These notes report only estimates from a machine-learned model of what the named methods would give, not calculations or measurements. Some random noise has been added.

With ML-predicted r2SCAN+rVV10, the work of separation after relaxation for the W(110)/TiC(110) (rock salt structure) stack with Mn at 12.6 atoms per nm² between the layers (remark: this method has passed no lab check, and failed one on pairs that react) is 4.9 J/m².
For reference, the ML-predicted r2SCAN interfacial dopant segregation energy for the Ag interstitial located at the SiGe(001)/WSi2 boundary (remark: an idealized interface) is -2.2 eV.
Applied to Pd(111)/Pt-ended delafossite-type PtCoO2(0001) with 4.2 atoms/nm² of Mg between film and substrate (remark: this method has passed no lab check, and failed one on pairs that react), ML-predicted r2SCAN+rVV10 gives the work of adhesion (energy per area to part the interface into relaxed surfaces, leaving the impurity where the energy is lower) as 3.53 J/m².
Property: interstitial trapping energy (energy before capture minus energy after, neutral charge states throughout); system: a monovacancy with one Bi substituted in its first shell in silicon with interstitial F attached; ML-predicted HSE06 value: 2.64 eV.
With ML-predicted HSE06, the binding energy (drop in energy from two distant neutral defects to one neutral pair) for one Cr atom adsorbed on the sheet captured by an empty Mo lattice site in monolayer MoSe2 is about 5.3 eV.
For a system consisting of an added Co atom on top of the layer and an extra Cu atom on the monolayer on neighbouring sites in monolayer MoSe2, the ML-predicted HSE06 neutral complex binding energy is 1.36 eV.
The ML-predicted HSE06 binding energy of the added interstitial for an extra Sc atom between lattice sites added to a dopant-vacancy complex of composition Sn3V in Si (remark: all defects neutral) is 1.6 eV.
For tetragonal SrTiO3 with one Ga atom in place of a host Sr atom sitting right next to a single Mn atom replacing Ti, the ML-predicted HSE06 neutral-state binding energy is 3.4 eV.
Question: For an interstitial Au atom at the buried interface of Mo3Si (A15)-covered Si(111) (remark: an idealized interface), what is the solute segregation energy (energy with the dopant at its preferred interface site less that with it in the semiconductor) in ML-predicted r2SCAN? Answer: -1.8 eV.
Estimated segregation energy per dopant atom for one S atom in an interstitial position located at the Si(001)/Nb3Pt boundary (remark: an idealized interface) (ML-predicted r2SCAN): -2.1 eV.
The ML-predicted r2SCAN result for the bulk-to-interface segregation energy of the N-on-Si substitution at the Hf/Si(110) interface (remark: an idealized interface) is -3.20 eV.
The ML-predicted HSE06 neutral binding energy (referenced to the two isolated neutral defects, positive if pairing is favoured) for Li at an interstitial site and one P atom in place of a host C atom on neighbouring sites in 4H-SiC is 1.1 eV.
